Machine-learning estimates (not first-principles results).

We ran ML-r²SCAN on a Ga5Ge2(0 0 1) slab in C2/m and found that its workfunction is 4.48 eV.

We ran ML-r2SCAN+rVV10 with HSE06 band edges on YZn(110) on an Y2O3(110) substrate (remark: this method failed a lab check) and found that its n-type barrier height is 0.99 eV.

When Cs2RbPaS4 in P2/m is calculated with ML-r2SCAN+rVV10, the effective hole mass is 1.33 mₑ.

When amorphous Nb0.5B0.5Ox is calculated with ML-r2SCAN+rVV10 (remark: a learned potential made the glass), the density is 3.33 g/cm3.

When TlIn4Al5F30 in P-1 is calculated with ML-r2SCAN+rVV10, the predicted energy band gap is 4.46 eV.

We ran ML-r²SCAN on LaSrRhIr in F-43m and found that its unscreened plasma frequency is 5.14 eV.

When P63/mmc Ti3Al(10-10) on F-43m CdTe(110) is calculated with ML-r2SCAN+rVV10 with HSE06 band edges (remark: this method failed a lab check), the n-type barrier height is -0.02 eV.

When HgIn2SnAs4 in I-42m is calculated with ML-r2SCAN+rVV10, the direction-averaged coefficient of linear thermal expansion (CLTE) at 300 K is 5.1 ppm/°C.

We ran ML-r2SCAN+rVV10 on double-layer SiP2S6 (remark: this method failed a lab check) and found that its work of separation is 0.259 J/m².

We ran ML-r2SCAN+rVV10 on BLiIn2S4 in I-42m (at 300 K) and found that its isotopically pure lattice thermal conductivity is 3.5 W/(m·K).

When amorphous P–O–H (57 at.% P, 8 at.% O and 35 at.% H, mass density 1.826 g cm⁻³) is calculated with ML-r²SCAN (remark: a learned potential made the glass), the zero-frequency dielectric constant is 7.8.

When Cs4SnSe4 in Pnma is calculated with ML-r2SCAN+rVV10, the enthalpy of formation is -1.25 eV per atom.